Estimated by a model fitted to DFT

crystal  case  functional  pair binding energy for Fermi level at the conduction band minimum (positive if bound) [eV]
monoclinic hafnium dioxide  Ti_Hf–Hᵢ complex  estimated HSE06  -0.36